Predictions of a model fitted to DFT for real and hypothetical materials (not first-principles results)

GdCoGa5 in R-3m by ML-r2SCAN+rVV10 → enthalpy of formation -0.4 eV atom⁻¹
Li4V2O5S2 in Cmce by ML-DFT-r2SCAN → electron effective mass 3 m_0
P-3m1 HfS2(0001) on F-43m ZnSe(110) by ML-r2SCAN+rVV10 with HSE06 band edges → valence band discontinuity ΔE_v (positive if higher in HfS2) -0.7 eV
Ti3Cd3Ni4Pt2 in P-1 by ML-DFT-r2SCAN → bulk modulus B 154 GPa
CsMnIrH6 in P6322 by ML-DFT-r2SCAN → electron effective mass 1.2 m_0
crystalline Tc on amorphous HfO2 with 2 O/nm² between them by ML-DFT-r2SCAN (remark: a learned potential made the glass) → work of separation with slabs frozen at the interface geometry 2.2 J m-2
Cu8Be15Mg8InTe32 in P-4 by ML-HSEsol → predicted energy gap 0.0 eV
Co3Al2Si2 in R3m by ML-DFT-r2SCAN → bulk modulus B 199 GPa
Sb2S3(100)/BiF3(101) interface by ML-r2SCAN+rVV10 (remark: this method failed a lab check) → work of separation 0.3 J m-2
Al3AsSe3 in Pmm2 by ML-TASK → predicted energy gap 2.4 eV
Y4OsTe in Pnma, vacancy-mediated yttrium self-diffusion, path: the easiest by ML-r2SCAN on a learned potential's paths → diffusion energy barrier 0.9 eV
non-crystalline Si–As (26 at.% Si and 74 at.% As) by ML-r2SCAN+D3 (remark: a learned potential made the glass) → ΔE_form -0.1 eV atom⁻¹
Cs3AuPb4 in Pmmn, (100) surface, from the bulk band edges by ML-DFT-r2SCAN → VBM depth below vacuum 2.9 eV
Y18Th5Cd4Te13S6 in C2/m by ML-r2SCAN+rVV10 → ħω_p 2.1 eV
GaSb(100)/rhombohedral Al2O3(01-12) by ML-r2SCAN+rVV10 with HSE06 band edges → valence band discontinuity ΔE_v (positive if higher in GaSb) 4.6 eV
K2EuBr4 in Pbam by ML-r2SCAN+rVV10 → bulk modulus B 19 GPa
Bi2W2MoO12 in P212121 by ML-DFT-HSE06 → high-frequency relative permittivity 4.0
amorphous Mo82La18 oxide by ML-r2SCAN with HSE06's shift (remark: a learned potential made the glass; this method failed a lab check) → predicted Tauc gap energy E_T 4.1 eV
Si–amorphous B0.6Al0.4O1.5 interface by ML-r2SCAN with hybrid band edges (remark: a learned potential made the glass; this method failed a lab check) → conduction band discontinuity ΔE_c (positive if higher in B0.6Al0.4O1.5) 2.6 eV
YCo2GaC in Cmcm, (110) slab by ML-DFT-r2SCAN → work function φ 2.9 eV
non-crystalline Fe–H (79 at.% Fe and 21 at.% H, density 2.165 g/cm³) by ML-r2SCAN+rVV10 (remark: a learned potential made the glass) → elastic modulus (E) 164 GPa
Cu(111) on Ca-ended CaSnO3(010) (orthorhombic perovskite structure) by ML-r2SCAN+rVV10 with HSE06 band edges → electron barrier height 0.8 eV
Ge4Ni4Pt in I4/mmm by ML-DFT-r2SCAN → shear modulus μ 54 GPa
Y2Zn5Te7S in Imm2 by ML-r2SCAN+rVV10 → bulk modulus B 47 GPa
Mg2(BO3)F in Pnma by ML-DFT-r2SCAN → static dielectric constant 7
Cs2ThMoW2O12 in I41/amd by ML-DFT-HSE06 → predicted energy gap 4.9 eV
elemental barium in I41/amd, dilute Ta impurity by ML-DFT-r2SCAN → impurity solution energy relative to its pure element 2.1 eV
monolayer Sb2Te3 on HfTe2 by ML-r2SCAN+rVV10 with HSE06 band edges (remark: this method failed a lab check) → electron barrier height 0.4 eV
nickel in Fm-3m, dilute As impurity by ML-DFT-r2SCAN → impurity solution energy relative to its pure element -0.3 eV
CsNb(PO4)2 in C2/m by ML-DFT-r2SCAN → static dielectric constant 10
Ni3B on Si(111), with segregated Ir by ML-r2SCAN with HSE06 band edges (remark: this method failed a lab check) → electron barrier height 0.7 eV
Ba5Ni2Au10 in C2221 by ML-DFT-r2SCAN → enthalpy of formation -0.6 eV atom⁻¹